ML estimates for materials that may not exist:

Calculations on Ba4HfSb4 (P42/nmc) with ML-r2SCAN+rVV10 shifted to the HSE06 gap yield a refractive index for 589 nm light polarised normal to the c axis of 3.59.
Calculations on Zn2Ti3O8 (R-3m) with ML-r2SCAN shifted to the HSE06 gap yield a refractive index for 589 nm light polarised normal to the c axis of 2.34.